All results below come from a machine-learned surrogate that estimates what the named method would give; none is a calculation or measurement. Some random noise has been added.

Turning to Ta(110) bonded to ZrN(001) (rock salt structure) with Cr impurities at 6.7e14 cm⁻² in between (remark: this method has passed no lab check, and failed one on pairs that react), the surrogate r2SCAN+rVV10 relaxed separation energy per unit area amounts to about 4.1 J/m².
System: the In(101)/Hf-ended HfB2(0001) (aluminium diboride structure) interface after the addition of Mn at 7.8 atoms per nm² (remark: this method has passed no lab check, and failed one on pairs that react); functional: surrogate r2SCAN+rVV10; work of adhesion (energy per area to part the interface into relaxed surfaces, leaving the impurity where the energy is lower): about 3.0 J/m2.
The table lists the surrogate r2SCAN film-substrate work of separation (including relaxation, with the impurity remaining on the surface where it is more stable) for Be(0001) on KBr(110) (rock salt structure) with 6.6 H atoms per square nanometre trapped beneath the film (remark: not checked against measurements) as 0.2 J/m2.
At the surrogate r2SCAN+rVV10 level, the relaxed adhesion energy (work per area to split the interface, minimized over which surface keeps the impurity) for the Ca(111)/aluminium diboride-type ScB2(10-11) interface after the addition of Cl at 1 monolayer coverage (remark: this method has passed no lab check, and failed one on pairs that react) is 1.3 J/m².
Q: What is the surrogate r2SCAN interfacial work of separation (both surfaces relaxed, impurity retained by the one that binds it more strongly) for an interface holding O impurities at 1.2e15 cm⁻² between Pb(111) and B-ended aluminium diboride-type ZrB2(0001) (remark: not checked against measurements)? A: 0.2 J/m2.
[surrogate r2SCAN+rVV10] The relaxed work of separation (impurity left on the energetically preferred surface) for Rh(111) bonded to VN(001) (rock salt structure) with 10.9 S atoms per square nanometre in between (remark: this method has passed no lab check, and failed one on pairs that react) is 1.00 J/m2.
Based on surrogate r2SCAN, the relaxed work of separation for baddeleyite-type HfO2(111) coated with Cr(110), with 2.1e14 C atoms per square centimetre at the boundary (remark: not checked against measurements) is estimated at 1.8 J/m2.
With exchange and correlation described by surrogate r2SCAN, the work of separation (relaxed separated slabs minus the joined interface, per unit area, with the impurity on its preferred side) for Sn(100)/β-silicon nitride-type Si3N4(0001) with an amount of S equivalent to 1/3 ML between film and substrate (remark: not checked against measurements) is 0.5 J/m2.
